Surrogate-model predictions for possibly hypothetical materials (not simulated directly):

With ML-r2SCAN, we obtain for the (101) face of indium gallium oxide (In₃GaO₆) [#36] (from the bulk band edges) an E_vac − E_VBM of 6.95 eV. Calculations on zirconium palladium tin germanide (Zr₂Pd₂SnGe) [#6] with ML-r2SCAN yield a predicted energy gap of 0.59 eV. With ML-r²SCAN with HSE06's shift, we obtain for amorphous GaSnZrAlOx (Ga:Sn:Zr:Al = 33:31:24:12) (remark: a learned potential made the glass; this method failed a lab check) a predicted optical gap E_opt from Tauc extrapolation of 3.70 eV. Calculations on tin titanium oxide (SnTi₃O₈) [#206] with ML-HSE06 yield a high-frequency dielectric constant of 5.66. Calculations on TiSb on InAlAs2(001) with ML-r2SCAN yield an areal energy density of the interface of 0.50 J/m2. Calculations on the (10-10) surface of BeS [P63mc] with ML-r²SCAN+rVV10 yield an E_vac − E_VBM of 6.67 eV. Calculations on Rb2SBr6 [Fm-3m] with ML-r²SCAN+rVV10 yield an effective mass of holes of 1.49 m₀. Calculations on potassium sodium thallium iodide (K₂Na₃TlI₆) [#12] with ML-HSE06 yield a predicted energy gap of 4.04 eV.